Machine-learning estimates, not calculations

* TaN(10-10) (P-62m) deposited on LaP(100) (Fm-3m): estimated r²SCAN+rVV10 (remark: this method failed a lab check: work of separation) work of separation W_sep 2.3 J/m2